- potassium hexafluoroplatinate(IV) in P-3m1: ML-DFT (r2SCAN) hole mass 8.4 m_e
- Cu2NiO3 in Pmmn: ML-DFT (r2SCAN) hole mass 1.57 m_e